Estimates for ideal, clean interfaces

With estimated r2SCAN+rVV10, we obtain for Fdd2 Y3Ge5 (011) with a P63/mmc Ti2InN (0001) overlayer a work of interfacial separation of 3.54 J m-2.
With estimated r2SCAN+rVV10, we obtain for In (101)/CdF2 (111) (remark: this method failed a lab check: a work of adhesion's change between two substrates) a work of separation (WoS) of 0.57 J m-2.
Calculations on R-3 TiNb3O6 (10-11) with an Immm Sr2PdO3 (101) overlayer with estimated r2SCAN+rVV10 yield a work of interfacial separation of 1.2 J m-2.
Calculations on Pnma BiF3 (010) with a R-3 MgPdF6 (11-20) overlayer with estimated r2SCAN+rVV10 yield a work of interfacial separation of 0.64 J m-2.
With estimated r2SCAN+rVV10, we obtain for I4mm Pb2ZrTiO6 (110) [perovskite (100)] with a Pm-3m PrHg (100) overlayer (remark: this method failed a lab check: work of separation) a work of interfacial separation of 1.98 J m-2.
Calculations on P4/nmm LaOCl (001) with a Pm-3m MgPd (110) overlayer with estimated r2SCAN+rVV10 (remark: this method failed a lab check: work of separation) yield a work of interfacial separation of 0.39 J m-2.
With estimated r2SCAN+rVV10, we obtain for F-43m ZnS (110) with a P6/mmm YB2 (10-11) overlayer (remark: this method failed a lab check: work of separation) a work of interfacial separation of 1.52 J m-2.
Calculations on R-3m RbHoO2 (10-14) with a Fd-3m La2Zr2O7 (110) overlayer with estimated r2SCAN+rVV10 yield a work of interfacial separation of 0.89 J m-2.
With estimated r2SCAN+rVV10, we obtain for P4/mcc TaTe4 (100) with a C2/m NbAs2 (20-1) overlayer a work of interfacial separation of 0.57 J m-2.
With estimated r2SCAN+rVV10, we obtain for Cmc21 MoP2(010) on R-3c AlF3(01-12) (remark: this method failed a lab check: work of separation) a work of interfacial separation of 0.67 J m-2.
Calculations on R-3m Cs2O(0001) on F-43m GaN(111)A with estimated r2SCAN+rVV10 yield a work of interfacial separation of 0.72 J m-2.
Calculations on P-3m1 CaMg2Sb2(10-11) on P63mc GaN(10-10) with estimated r2SCAN+rVV10 yield a work of interfacial separation of 1.08 J m-2.
With estimated r2SCAN+rVV10, we obtain for P42/mnm TaO2 (110) with an I41/amd Sn (101) overlayer a work of interfacial separation of 1.06 J m-2.
Calculations on P63/mmc Ti2GaC (0001) with an I4/mcm Hf2Si (101) overlayer with estimated r2SCAN+rVV10 yield a work of interfacial separation of 3.83 J m-2.
With estimated r2SCAN+rVV10, we obtain for R-3m RbSmO2 (10-14) with an I4/mcm Hf2Si (101) overlayer (remark: this method failed a lab check: work of separation) a work of interfacial separation of 1.34 J m-2.
Calculations on Pnma LaLuO3 (100) with a Pnma Cr3C2 (100) overlayer with estimated r2SCAN+rVV10 (remark: this method failed a lab check: work of separation) yield a work of interfacial separation of 2.12 J m-2.
With estimated r2SCAN+rVV10, we obtain for Pm-3m YbIn (110) with a Pm-3m VIr3 (111) overlayer a work of interfacial separation of 3.33 J m-2.
Calculations on P213 RhSi(110) on Pm-3m TaIr3(111) with estimated r2SCAN+rVV10 yield a work of interfacial separation of 4.13 J m-2.
Calculations on P6/mmm YbSi2 (11-20) with a Fm-3m Pd (111) overlayer with estimated r2SCAN+rVV10 yield a work of interfacial separation of 3.91 J m-2.
Calculations on Pm-3m K3OI (100) with a Fm-3m LaS (100) overlayer with estimated r2SCAN+rVV10 (remark: this method failed a lab check: work of separation) yield a work of interfacial separation of 1.13 J m-2.
With estimated r2SCAN+rVV10, we obtain for R-3m LiPb (01-12) with an I4/mcm Mo5Si3 (110) overlayer a work of interfacial separation of 1.98 J m-2.
Calculations on P63/mmc Na3Sb (10-10) with a Fm-3m CdF2 (110) overlayer with estimated r2SCAN+rVV10 yield a work of interfacial separation of 1.25 J m-2.
Calculations on Pm-3m TaIr3 (110) with a P4/mbm Ta3B2 (100) overlayer with estimated r2SCAN+rVV10 yield a work of interfacial separation of 5.59 J m-2.
Calculations on P63/mmc Mg(10-11) on Cmce Ba2PdF6(100) with estimated r2SCAN+rVV10 (remark: this method failed a lab check: work of separation) yield a work of interfacial separation of 1.22 J m-2.
With estimated r2SCAN+rVV10, we obtain for P6322 Ni3N (11-21) with a P42/mnm TaO2 (110) overlayer a work of interfacial separation of 2.13 J m-2.
With estimated r2SCAN+rVV10, we obtain for V(110) on CoSi2(111) (fluorite structure) (remark: this method has passed no lab check, and failed one on pairs that react) a work of separation (WoS) of 4.63 J m-2.
Calculations on Fm-3m PbSe (100) with a P63/mmc Os (10-10) overlayer with estimated r2SCAN+rVV10 (remark: this method failed a lab check: work of separation) yield a work of interfacial separation of 2.19 J m-2.
Calculations on Pm-3m Ba3SnO(110) on Pm-3m ScPt(110) with estimated r2SCAN+rVV10 yield a work of interfacial separation of 0.81 J m-2.
With estimated r2SCAN+rVV10, we obtain for Pm-3m NdB6 (111) with a Fm-3m CoSi2 (110) overlayer a work of interfacial separation of 2.14 J m-2.
With estimated r2SCAN+rVV10, we obtain for Zn(0001) on B-ended ReB2(0001) (rhenium diboride structure) (remark: this method has passed no lab check, and failed one on pairs that react) a work of separation (WoS) of 1.21 J m-2.
Calculations on Fm-3m CoSi2 (110) with a C2/m Sr2Ru3O10 (10-1) overlayer with estimated r2SCAN+rVV10 yield a work of interfacial separation of 3.37 J m-2.
Calculations on Cmcm NbB (111) with a Fd-3m YRh2 (111) overlayer with estimated r2SCAN+rVV10 yield a work of interfacial separation of 3.74 J m-2.